Estimated by a model fitted to DFT

CdZnTe2(100) [zincblende (110)]/CuInS2(110) stack / ML-estimated r²SCAN+rVV10 / ideal work of separation: 0.43 J/m^2
Y4C5(100)/Bi2Se3(0001) stack / ML-estimated r²SCAN+rVV10 (remark: this method failed a lab check: work of separation) / ideal work of separation: 1.18 J/m^2
Sr(001) on top of Pb-terminated tetragonal perovskite-structured PbTiO3(100) / ML-estimated r²SCAN+rVV10 (remark: this method failed a lab check: a work of adhesion's change between two substrates) / ideal work of separation: 0.97 J/m^2
P63/mmc AlTi4N3(0001) on Fm-3m Ca(110) / ML-estimated r²SCAN+rVV10 / ideal work of separation: 1.93 J/m^2
cubic C(110)/YF3(101) stack / ML-estimated r²SCAN+rVV10 / ideal work of separation: 0.36 J/m^2
Cu3Al(021)/WTe2(001) stack / ML-estimated r²SCAN+rVV10 / ideal work of separation: 0.79 J/m^2
orthorhombic BaTiO3(010)/LaScO3(001) stack / ML-estimated r²SCAN+rVV10 / ideal work of separation: 2.79 J/m^2
FePt(001)/CaZrO3(001) stack / ML-estimated r²SCAN+rVV10 (remark: this method failed a lab check: work of separation) / ideal work of separation: 2.03 J/m^2